Machine-learning estimates, not calculations

Pm-3m LaSn3(100) on Fm-3m LaSb(100) | ML-r2SCAN+rVV10 | work per unit area to separate the interface into two free surfaces: 1.41 J m-2